Machine-learning estimates, not calculations

{"compound": "wurtzite ZnO", "space_group": "P63mc, no. 186", "system": "Fe-Sn pair (Fe_Zn–Sn_Zn)", "method": "ML-HSE06", "remark": "shallow levels aren't counted", "(1+/0) thermodynamic transition level above the valence band edge [eV]": 2.5}
{"compound": "diamond cubic Si", "space_group": "Fd-3m, no. 227", "system": "H-Mn pair (H_i–Mn_i)", "method": "ML-estimated HSE06", "remark": "shallow levels aren't counted", "(1+/0) thermodynamic transition level above the valence band edge [eV]": 0.67}
{"compound": "monoclinic ZrO2", "space_group": "P21/c", "system": "Ga on Zr's site next to W on Zr's site", "method": "ML-predicted HSE06", "remark": "shallow levels aren't counted", "(1-/2-) thermodynamic transition level above the valence band edge [eV]": 4.96}
{"compound": "tetragonal SrTiO3", "space_group": "I4/mcm, no. 140", "system": "Ba-Hf pair (Ba_Sr–Hf_Sr)", "method": "estimated HSE06", "remark": "shallow levels aren't counted", "(2+/1+) thermodynamic transition level above the valence band edge [eV]": 3.26}
{"compound": "beta-Si3N4", "system": "Ga-vacancy pair (Ga_N–v_N)", "method": "surrogate HSE06", "remark": "shallow levels aren't counted", "(2-/3-) thermodynamic transition level above the valence band edge [eV]": 5.2}
{"compound": "beta-Ga2O3", "space_group": "C2/m, no. 12", "system": "C-Mo pair (C_O–Mo_Ga)", "method": "ML-HSE06", "remark": "shallow levels aren't counted", "(3+/2+) thermodynamic transition level above the valence band edge [eV]": 1.76}
{"compound": "baddeleyite-type HfO2", "system": "Mn-Zr pair (Mn_Hf–Zr_Hf)", "method": "ML-HSE06", "remark": "shallow levels aren't counted", "acceptor ionization energy (0/1-) [eV]": 1.87}
{"compound": "rock-salt MgO", "system": "Nb-F pair (Nb_Mg–F_i)", "method": "ML-estimated HSE06", "remark": "shallow levels aren't counted", "(2+/1+) thermodynamic transition level above the valence band edge [eV]": 2.91}